Estimated by a model fitted to DFT

monoclinic HfO2, Lu on Hf's site next to a vacancy of Hf; surrogate HSE06; binding energy evaluated at the conduction band's bottom -0.67 eV
wurtzite GaN (P63mc), complex of an O atom occupying a N site and substitutional Re on the Ga sublattice; estimated HSE06; binding energy (positive if they attract) (O_N(+1) + Re_Ga(+3) → O_N–Re_Ga(+4)) -2.1 eV